ML estimates (not calculations).

With ML-r²SCAN, we obtain for erbium monosilicide/zinc oxide (000-1) an interfacial energy per unit area (γ_int) of -5.0 J/m2.
Calculations on Be on GaSb(001) with ML-r²SCAN yield an interfacial energy per unit area (γ_int) of 1.6 J/m2.
Calculations on Hf3Rh5 on AlGaN2(000-1) with ML-r²SCAN yield an interfacial energy per unit area (γ_int) of 1.7 J/m2.
Calculations on magnesium/boron phosphide (110) with ML-r²SCAN yield an interfacial energy per unit area (γ_int) of 0.8 J/m2.
With ML-r²SCAN, we obtain for NbPd3 on CdS(0001) an interfacial energy per unit area (γ_int) of 0.7 J/m2.
With ML-r²SCAN, we obtain for Ni3Ge/AlGaN2(10-10) an interfacial energy per unit area (γ_int) of 2.0 J/m2.
Calculations on Zr3Si2 on SiGe(110) with ML-r²SCAN yield an interfacial energy per unit area (γ_int) of 0.8 J/m2.
Calculations on Nb3Ga/gallium nitride (0001) with ML-r²SCAN yield an interfacial energy per unit area (γ_int) of 0.6 J/m2.
With ML-r²SCAN, we obtain for PtAl2 on ZnS(110) an interfacial energy per unit area (γ_int) of 0.8 J/m2.
With ML-r²SCAN, we obtain for hafnium disilicide/α-Ga2O3(0001) an interfacial energy per unit area (γ_int) of -3.1 J/m2.
With ML-r²SCAN, we obtain for YPt3/InGaP2(001) an interfacial energy per unit area (γ_int) of 0.0 J/m2.
Calculations on Er2Pt/AlGaN2(10-10) with ML-r²SCAN yield an interfacial energy per unit area (γ_int) of -0.6 J/m2.